1. Nb2Ir2GaSb in I-42d, Te on Sb's site, in the growth that favours it most: ML-r2SCAN with HSE06 band edges (remark: further charges may be stable) energy of defect formation with the Fermi level at the gap centre 0.09 eV
2. ZrSiTe/1L-ZrSe2 junction: ML-r2SCAN+rVV10 unrelaxed work of adhesion 0.27 J m⁻²
3. a-Al2O3 with a largely disordered IrSr overlayer: ML-r2SCAN meta-GGA (remark: a learned potential made the glass) unrelaxed W_sep 3.11 J m⁻²
4. NiIn2Sb3 in Amm2, Ni migration by the interstitial mechanism, path: the easiest: ML-r2SCAN+rVV10 on a learned potential's paths migration energy 0.90 eV
5. NiCoGa2Br2O10 in C2/c: ML-HSE06 hybrid DFT estimated band gap E_g 2.92 eV
6. AlAcSrS4 in I-4, (101) surface plane, from the bulk band edges: ML-r2SCAN+rVV10 E_vac − E_VBM 5.59 eV
7. ZnTe/MgSe0.25Te0.75 on CdTe(001): ML-HSE06 + SOC (remark: this method failed a lab check) CBM of MgSe0.25Te0.75 relative to ZnTe 0.34 eV
8. Rh2Sn/ZnO (0001): ML-r2SCAN with HSE06 band edges (remark: this method failed a lab check) n-SBH -0.04 eV